ML-r2SCAN+rVV10 with HSE06 band edges gives Pt on Al's site in Sr2AlGeP in P21/m (remark: further charges may be stable) an ε(−1/0) − E_v of 0.4 eV.